Estimated by a model fitted to DFT

ML-estimated HSE06 predicts that P on the C site beside Bi substituting for C in 4H-SiC in P63mc has a binding energy for Bi_C(-1) + P_C(+1) → Bi_C–P_C(0) of 0.24 eV.